Estimated by a model fitted to DFT

compound & space group & case & functional & result \\
\hline
YOF & R-3m & Hf interstitial carrying total charge +4, rhombohedral & ML-predicted r2SCAN & hopping barrier for long-range diffusion 2.14 eV \\
MoS2 & - & interstitially diffusing H [+1], bulk 2H & ML-r2SCAN & kinetic barrier to long-range diffusion 0.55 eV \\
NiSi & Pnma & Cl_Ni-V_Ni pair, orthorhombic & surrogate r2SCAN & hopping barrier for long-range diffusion 2.19 eV \\
BAs & F-43m & Ru in interstitial configuration with charge +2, zinc-blende & ML-predicted r2SCAN & migration barrier 2.57 eV \\
wurtzite ZnO & - & Te_i with charge +2 & ML-HSE06 & migration barrier 0.89 eV \\
GaSb & F-43m & vanadium migration by the interstitial mechanism, zinc-blende, charge +1 & surrogate DFT-r2SCAN & migration barrier 0.84 eV \\
C & Fd-3m & Cd substituting C and migrating via a C vacancy carrying total charge 0, diamond-cubic & ML-r2SCAN & long-range migration barrier 9.53 eV \\
O4 Si1 Zr1 & I4$_{1}$/amd & vanadium diffusing interstitially, zircon-type, charge state +3 & ML-estimated r2SCAN & migration barrier 0.64 eV \\